Predictions of a model fitted to DFT for materials that may not exist (not simulated directly)

| Formula | Symmetry | System | Method | Remark | Result |
|---|---|---|---|---|---|
| Li2CoGeS4 | Pc | - | ML-hybrid DFT (HSE06) | - | estimated band gap 3.24 eV |
| amorphous Zn54Si19Hf19La8 oxide | - | - | ML-DFT (r2SCAN) | a learned potential made the glass | static dielectric constant 13.5 |
| Sr4AlGe3N2 | P4/mmm | interstitial aluminum diffusion, path: the easiest | ML-r2SCAN on a learned potential's paths | - | migration barrier 0.71 eV |
| In0.9375Ga0.0625As0.0625P0.9375/In0.125Al0.875As0.9375Sb0.0625 heterostructure grown on GaAs(001) | - | - | ML-HSE06 + SOC | this method failed a lab check | hole barrier from the first layer into the second -0.01 eV |
| Fm-3m Al(100) on Pm-3m CsCl(110) | - | - | ML-r2SCAN+rVV10 with HSE06 band edges | this method failed a lab check | electron barrier 3.06 eV |
| Tl3Ag on amorphous Al2O3 | - | - | ML-DFT (r2SCAN) | a learned potential made the glass | unrelaxed work of separation 0.30 J/m² |
| Pd11In3 intermetallic | Amm2 | - | ML-DFT (r2SCAN) | - | estimated band gap 0.00 eV |
| Mg2InBr | Cmcm | - | ML-r2SCAN+rVV10 | - | plasma frequency 3.70 eV |
| Cr (110)/SnSe2 monolayer contact | - | - | ML-r2SCAN+rVV10 | - | unrelaxed work of separation 6.41 J/m² |
| VITe4 in bilayer form | - | - | ML-r2SCAN+rVV10 | this method failed a lab check | work of separation 0.300 J/m² |
| interface between Ta3Cu and Al2O3 | - | - | ML-DFT (r2SCAN) | a learned potential made the glass | unrelaxed work of separation 2.38 J/m² |
| CuAsTe2 | Pnma | - | ML-r2SCAN+rVV10 | - | hole mass 0.61 m_e |
| TiRuFe2 intermetallic | P4/mmm | (001) face | ML-DFT (r2SCAN) | - | work function 3.80 eV |
| InAlAs (56.25% In)/Al0.5625Ga0.4375As0.375Sb0.625 heterostructure grown on In0.75Al0.25P(001) | - | - | ML-HSE06 + SOC | this method failed a lab check | hole barrier from the first layer into the second -0.59 eV |
| β-AlIn0.25Ga0.75O3/β-Lu0.75In0.25GaO3 on β-AlIn0.25Ga0.75O3(−201) | - | - | an ML model of a dielectric-dependent hybrid + SOC | this method failed a lab check | hole barrier from the first layer into the second -0.51 eV |
| MgSb2Se4 | C2/m | vacancy on the antimony sublattice (V(Sb)) | ML-hybrid DFT (HSE06) | further charges may be stable | transition level above valence band (0/-1) 0.17 eV |
| MnRhAsO | P4/nmm | - | ML-DFT (r2SCAN) | - | plasma frequency 2.61 eV |
| TaAlAgAu2Se | Pmma | - | ML-DFT (r2SCAN) | without LO-TO splitting | highest zone-center phonon frequency 301 cm⁻¹ |
| Cs2Y2SeBrCl2 | R-3m | - | ML-DFT (r2SCAN) | - | bulk modulus 28.5 GPa |
| SrBe2N2 (strontium beryllium nitride) | I4/mcm | zirconium on the beryllium site (Zr(Be)) | ML-hybrid DFT (HSE06) | further charges may be stable | transition level above valence band (+1/0) 2.67 eV |
| interface between crystalline MoZn and HfO2 | - | - | ML-DFT (r2SCAN) | a learned potential made the glass; this method failed a lab check | effective work function 4.01 eV |
| amorphous Ge20As4Te68Se8 | - | - | ML-hybrid DFT (HSE06) | a learned potential made the glass | estimated gap without tail states 1.34 eV |
| amorphous Ti0.59Si0.27Y0.14OxNy (N/(N+O) = 0.5) | - | - | ML-r2SCAN+rVV10 | a learned potential made the glass | formation energy -2.37 eV/atom |
| TiSi2 (010) (Fddd)/Ba2TiO4 (010) (P21/c), fit 3 | - | - | ML-r2SCAN+rVV10 with HSE06 band edges | this method failed a lab check | electron barrier 2.42 eV |